* beta-BeO: ML-r2SCAN average lattice thermal conductivity κL at 300 K without isotope scattering (Boltzmann transport equation, r2SCAN) 212 W/mK
* Ca₄Zr₅In₆Pt₅ [Cmcm]: ML-r2SCAN free-carrier plasma frequency 2.17 eV
* Mg6Si2Sn2C4O7 [P-1]: ML-r2SCAN+rVV10 ΔHf -1.85 eV atom⁻¹
* Ho₂Hf₃Zr₃Sc₂S₈ [P4/mmm]: ML-HSE06 (remark: 4f levels left out) estimated bandgap energy 0.00 eV
* Zr₂TaSnP₅O₂₁ [C2/c], at T = 300 K: ML-r2SCAN monoisotopic lattice thermal conductivity 1.74 W/mK
* KNbO₃/Sr₀.₅Ca₀.₅Zr₀.₅Ti₀.₅O₃ interface, coherently strained to (001)-oriented CaSnO₃: an ML model of a dielectric-dependent hybrid with spin–orbit coupling (remark: this method failed a lab check) hole barrier from the first layer into the second layer 0.28 eV
* ClAs [P6₃/mmc], As–Cl exchange defect, charge: 0: ML-r2SCAN formation energy of a pair of neighbouring anti-site defects 1.88 eV
* Ta₃Be₆Ga₃P₃N₁₇ [R3]: ML-r2SCAN me* 1.20 m_0
* ZrFe₅Ge [P-1]: ML-r2SCAN bulk modulus B 142 GPa
* C2/m TaTe2(20-1) on P213 FeSi(110): ML-r2SCAN+rVV10 with HSE06 band edges (remark: this method failed a lab check) Ec − EF at the interface 0.64 eV
* chalcopyrite AgGaTe₂, vacant Ga site (VGa): ML-HSE06 (remark: further charges may be stable) charge-state transition level (0/-1) referenced to the VBM 0.14 eV
* Fm-3m Au(111) on F-43m InP(100): ML-r2SCAN+rVV10 (remark: this method failed a lab check) ideal work of separation 1.76 J/m²